Learned estimates of DFT results for materials that may not exist

ML-r2SCAN predicts that amorphous Si30La30Ti23Y17 oxide (remark: a learned potential made the glass) has a ΔE_f of -3.39 eV/atom.
ML-r2SCAN predicts that Zr3AsP2 [C2, monoclinic] has an ω_p of 3.80 eV.